Surrogate-model predictions

## Mo3Si(100) on GeAsSe(001)
estimated r2SCAN+rVV10 results
remark: this method failed a lab check: work of separation
work of separation: 2.14 J/m^2

## Ag2BaSnS4(100) on Ba2NF(0001)
estimated r2SCAN+rVV10 results
work of separation: 1.03 J/m^2